- CuKS (P63/mmc, hexagonal): ML-DFT-r2SCAN ε(0) 9
- Ta4MoFe (P4/mmm), (110) surface: ML-BEEF-vdW, on RPBE's structures adsorption energy ΔE_ads of OH calculated with the BEEF-vdW functional -1.7 eV
- In0.6875Al0.25Ga0.0625As/In0.75Ga0.25As0.8125Sb0.1875 interface, strained to GaAs (001): ML-HSE06 with spin–orbit coupling (remark: this method failed a lab check) VBO (first layer − the second layer) -0.4 eV
- amorphous Ge21Al16Te63: ML-r2SCAN+D3 (remark: a learned potential made the glass) energy of formation (E_form) -0.1 eV/atom
- AlCa2Ge4Nb7Tc4 (P4/mmm, tetragonal): ML-DFT-r2SCAN bulk elastic modulus 107 GPa
- Ga2MgN4Si (I-42m, tetragonal), magnesium vacancy (V_Mg) diffusion, ion charge: 2, path: the easiest: ML-r2SCAN on a learned potential's paths diffusion barrier 2.2 eV
- Li-terminated LiAlO2(101)/Mg(0001) interface: ML-r2SCAN+rVV10 with HSE06 band edges E_c − E_F at the interface 1.7 eV
- RbSiSbO5 (Pna21): ML-DFT-r2SCAN electron effective mass m* 0.5 m_e
- AgO8RuS2 (C2/m, monoclinic), Mg_i: an ML model of the study of a defect (r2SCAN, against HSE06's band edges) (remark: further charges may be stable) E_f(defect) at E_F = (E_V + E_C)/2 for the most favorable chemical potentials 3.5 eV
- Mn4VO8 (C2/m): ML-DFT-HSE06 estimated bandgap energy 1.7 eV
- Au2Na2SSe (Amm2, orthorhombic), (102)-oriented surface, from the bulk band edges: ML-DFT-HSE06 ionization energy 5.3 eV
- Mg3Mn4Zn5In6Au2 (Cm): ML-DFT-r2SCAN heat of formation -0.1 eV/atom
- amorphous 37.9Al2O3-40SiO2-22.1SrO (mol%): ML-DFT-r2SCAN (remark: a learned potential made the glass) estimated energy gap including band tails 4.3 eV
- Co3Zn2 (R-3m, rhombohedral), (0001)-oriented surface: ML-r2SCAN+rVV10 surface energy γ 1.6 J/m^2
- amorphous Zr0.61La0.39O0.792N0.675: ML-r2SCAN+rVV10 (remark: a learned potential made the glass) formation energy relative to the pure elements -2.7 eV/atom
- ZrTe2(0001) [P-3m1] on MgO(100) [Fm-3m]: ML-r2SCAN+rVV10 (remark: this method failed a lab check) work of separation per unit area 0.3 J/m^2
- Hf3Zr3Si2Ru (I4/mcm): ML-DFT-r2SCAN shear modulus μ 54 GPa
- P63/mmc WSe2(0001) on I4/mcm BaTe2(112): ML-r2SCAN+rVV10 with HSE06 band edges VBO (film − the substrate) -0.9 eV
- Ho2O21Pd3Sn6Sr3 (P21/c, monoclinic): ML-r2SCAN+rVV10 bulk elastic modulus 167 GPa
- amorphous 79.5HfO2-20.5Sc2O3 (mol%): ML-r2SCAN with HSE06's shift (remark: a learned potential made the glass; this method failed a lab check) estimated band gap energy by the Tauc method 5.4 eV
- Be4SeTe3 (P-43m, cubic), (110)-oriented surface: ML-r2SCAN+rVV10 surface energy γ 0.6 J/m^2
- Ba3CdO9Re2 (P-3m1, trigonal): ML-DFT-HSE06 estimated bandgap energy 0.5 eV
- ZnS(110) [F-43m] covered by InTe(100) [Fm-3m]: ML-r2SCAN+rVV10 with HSE06 band edges (remark: this method failed a lab check) E_c − E_F at the interface 1.6 eV
- Si(001) contacted by WIr, with C segregation: ML-DFT-r2SCAN interfacial energy γ 0.4 J/m^2
- amorphous 39.9Lu2O3-60.1SiO2 (mol%): ML-DFT-r2SCAN (remark: a learned potential made the glass) static dielectric constant 10
- MnO29Pb8Si6Ti3Zr (P1, triclinic): ML-DFT-r2SCAN heat of formation -2.5 eV/atom
- NbO(110)/Ni(111) interface: ML-r2SCAN+rVV10 (remark: this method failed a lab check) interface separation energy 3.4 J/m^2
- amorphous P0.51Si0.49O0.654N1.067: ML-r2SCAN+rVV10 (remark: a learned potential made the glass) density (d) 2.9 g/cm^3
- CuLaMgS2Te (Cmcm, orthorhombic): ML-DFT-HSE06 estimated bandgap energy 1.5 eV
- BaLiSb (Pnma, orthorhombic), (210)-oriented surface: ML-r2SCAN+rVV10 ionization energy 3.8 eV
- Na3Lu3Mo4W2O24 (C2): ML-r2SCAN+U (remark: without LO-TO splitting) highest optical phonon frequency at Γ 971 cm-1
- CoHf3O16TaTi3 (P1, triclinic): ML-DFT-HSE06 estimated bandgap energy 3.6 eV